Surrogate-model predictions

formula; symmetry; case; method; association energy for Li_Hf^{0} + Sc_Hf^{-1} → (Li_Hf-Sc_Hf)^{-1} (energy released on pairing) [eV]
monoclinic HfO2; P21/c; Li on Hf's site next to Sc on Hf's site; ML-estimated HSE06 hybrid DFT; 0.44